# Values estimated by a neural network for real and hypothetical materials (not first-principles results)

Task: estimate the ML-r2SCAN+rVV10 result for Cu₂InGe in P2₁/m.
Answer: estimated band gap 0.00 eV

Task: estimate the ML-r²SCAN result for amorphous Co64B21Fe15 (remark: a learned potential made the glass; the modulus is about 15% above a fully relaxed glass's).
Answer: Young's modulus 183 GPa

Task: estimate the ML-r2SCAN+rVV10 with HSE06 band edges result for a F4̄3m VFeSb(100)/P2₁/c ZrO₂(111̄) stack.
Answer: valence offset (film less substrate) 3.27 eV

Q: What does ML-r²SCAN give for BaLuCuS3 in Cmcm?
A: The bulk modulus is 61 GPa.